Surrogate-model predictions

Formula; Symmetry; Case; Functional; Remark; Transition level above valence band (0/-2) [eV]
o-hafnium oxide; Pca21; defect pair of Mg incorporated on the Hf sublattice and Si incorporated on the O sublattice (MgHf–SiO); ML-HSE06; shallow levels aren't counted; 3.61